Within ML-r²SCAN+rVV10, 66.7TiO2-25.8TeO2-7.5Ta2O5 glass (mol%) (remark: a learned potential made the glass) is found to have a formation energy of -2.7 eV/atom.
As1 Cl1 O2 Pb1 (space group P2_12_12_1) was studied in ML-r²SCAN, where its electron effective mass equals 1.5 m_e.
PdCu3 on ZnO(0001) was studied in ML-r²SCAN with HSE06 band edges (remark: this method failed a lab check), where its electron barrier equals 0.5 eV.
BL AuSe was studied in ML-r²SCAN+rVV10 (remark: this method failed a lab check), where its work of separation equals 0.40 J/m².
ML arsenene in contact with iridium(100) was studied in ML-r²SCAN+rVV10 with HSE06 band edges (remark: this method failed a lab check), where its electron barrier equals 1.0 eV.
Within ML-HSE06, Mg2 O6 Ta1 Y1 (space group Pc) is found to have a predicted band gap of 6.0 eV.
a fcc copper(110)/wurtz-stannite Cu2CdSiS4(010) Schottky contact was studied in ML-r²SCAN+rVV10 with HSE06 band edges (remark: this method failed a lab check), where its electron barrier equals 1.0 eV.
Ag2 Bi3 Cs4 F18 Na1 Rb2 (space group P3) was studied in ML-r²SCAN, where its formation energy equals -2.6 eV/atom.
Within ML-r²SCAN with HSE06's shift, 40.9Nb2O5-48.5ZrO2-10.6La2O3 glass (mol%) (remark: a learned potential made the glass; this method failed a lab check) is found to have a predicted Tauc gap of 4.4 eV.
Cmcm Ca3VN3(010) on P-3m1 SrMg2As2(0001) was studied in ML-r²SCAN+rVV10 (remark: this method failed a lab check), where its work of separation equals 1.2 J/m².
Within ML-r²SCAN+rVV10, hexagonal beryllium oxide (10-10) on a defect chalcopyrite zinc indium selenide (001) substrate, fit 2 (remark: this method failed a lab check) is found to have a work of separation of 0.6 J/m².
Within ML-r²SCAN+rVV10, Mo3 Se6 Si1 Te2 (space group P-6m2) (remark: without LO-TO splitting) is found to have a highest zone-center phonon of 419 cm-1.